{"formula": "ordered Ca₃Ge₂Sb₆Se₀.₅S₁₆.₅", "sg": "P1̄, No. 2", "case": "Ge vacancy (V_Ge), Δμ at the growth limit of lowest defect ΔHf", "xc": "ML-r2SCAN+rVV10 with HSE06 band edges", "remark": "further charges may be stable", "ΔHf (EF = E_VBM + Eg/2) [eV]": 1.25}
{"formula": "(001) CN₂Zn₅ surface", "sg": "P2₁, No. 4", "xc": "ML-r²SCAN", "work function [eV]": 4.13}